Estimated by a model fitted to DFT

- ZnO (P6<sub>3</sub>mc), interstitial palladium diffusion, wurtzite, charge state +2: estimated DFT (r2SCAN) migration barrier 1.01 eV